# Neural-network predictions for real and hypothetical materials (not first-principles results)

Within ML-HSE06, Nb vacancy in Nb2O5 in P21/m (remark: further charges may be stable) is found to have a transition level above valence band (0/-1) of 1.71 eV.